We used a machine-learned model to estimate what the named method would give for every value below; these are not calculations or measurements. Some random noise has been added.

Note that the ML-predicted HSE06 pair binding strength (energy by which the neutral pair lies below its separate neutral constituents) for H on the S sublattice with a single Fe atom replacing W as its nearest neighbour in bulk 2H-WS2 is 1.6 eV.
Within the ML-predicted r2SCAN approximation, the impurity-modified work of separation for the W(110)/Hf-ended SrHfO3(101) (orthorhombic perovskite structure) boundary decorated with 3.0e14 S atoms per square centimetre (remark: not checked against measurements) takes the value 0.3 J/m2.
Note on an extra Cl atom between lattice sites in the first coordination shell of one Ru atom in an interstitial position in germanium: association energy (energy released on pairing, with all species neutral) with ML-predicted HSE06 is about 0.6 eV.
Method: ML-predicted r2SCAN; property: dopant segregation energy (positive if the dopant prefers the semiconductor interior to every interface site); structure: an interstitial B atom where CaSi meets Si(110) (remark: an idealized interface); value: -1.01 eV.
For the nearest-neighbour configuration of a single As atom replacing Si and vanadium at an interstitial site in SiGe, we find the ML-predicted HSE06 pair dissociation energy (energy needed to split the neutral pair into isolated neutral defects) to be 0.33 eV.
The short answer is that the ML-predicted HSE06 pair stabilization energy (energy saved by combining two neutral defects into a neutral complex) for one H atom in an interstitial position immediately neighbouring Cr on a host lattice site in Si is about 2.2 eV.
The ML-predicted HSE06 data give the pair binding energy for Sb occupying one Si site adjacent to an extra Ni atom between lattice sites in SiGe (F-43m) (remark: all defects neutral) as 0.56 eV.
ML-predicted r2SCAN+rVV10 | Cu(111) on N-ended TaN(0001) (tungsten carbide structure) with 3.8e14 atoms/cm² of Cl where the two meet (remark: this method has passed no lab check, and failed one on pairs that react) | work of separation after relaxation | 0.36 J/m2
The interfacial work of separation that ML-predicted r2SCAN+rVV10 assigns to the interface between Al(001) and C40-type TaSi2(0001) containing an amount of N equivalent to 1/3 ML (remark: this method has passed no lab check, and failed one on pairs that react) is about 2.7 J/m2.
Q: What is the ML-predicted r2SCAN segregation energy per atom (most stable interface position minus a position inside the semiconductor) for interstitial Al in the interfacial region of HfGe2/Si(001) (remark: an idealized interface)? A: -1.33 eV.
The ML-predicted r2SCAN relaxed work of adhesion for a layer of Au(001) on a substrate of MgO(001) (rock salt structure) with 8.8 atoms/nm² of C sandwiched between them (remark: not checked against measurements) is 0.07 J/m2.
